Surrogate-model predictions

compound	space group	case	functional	result
HfO2	Pca21	interstitial H next to interstitial K	ML-estimated HSE06	binding energy of the complex for neutral defects (isolated defects minus complex) 3.62 eV
3C-silicon carbide	F-43m, No. 216	(Ni_C + O_C) complex	ML-HSE06	binding energy of the complex for neutral defects (isolated defects minus complex) 2.86 eV
theta-aluminum oxide	C2/m, No. 12	(Lu_Al + Re_Al) complex	estimated HSE06	binding energy of the complex for (Lu_Al-Re_Al)^{-1} from Lu_Al^{0} + Re_Al^{-1} (isolated defects minus complex) 0.29 eV
monoclinic ZrO2	P21/c	vacancy of Zr next to interstitial Ni	ML-HSE06	binding energy of the complex for (V_Zr-Ni_i)^{0} from V_Zr^{-2} + Ni_i^{+2} (isolated defects minus complex) 3.58 eV